Predictions of a model fitted to DFT for possibly hypothetical materials (not first-principles results):

- Sc2Mg3Zr (P4/mmm), (001) surface: ML-DFT-r2SCAN oxygen adsorption energy calculated with the r²SCAN functional -3.02 eV
- Fe3Co4Rh (P4/mmm), (110) surface: an ML model of the study of adsorption in HSE06 (starting from r2SCAN's structures) HSE06 ΔE_ads(H) -0.69 eV